Surrogate-model predictions

| formula | symmetry | system | method | result |
|---|---|---|---|---|
| rhombohedral LaAlO3 | R-3c | Cd on La's site next to Re on La's site | estimated DFT-HSE06 | pairing energy ((Cd_La-Re_La)⁰ formed from Cd_La⁻¹ + Re_La⁺¹, > 0 is attractive) 0.3 eV |
| wurtzite OZn | - | complex formed by a N-on-O substitution and a Nb-on-Zn substitution | ML-estimated DFT-HSE06 | pairing energy (E_F at midgap, > 0 is attractive) 2.16 eV |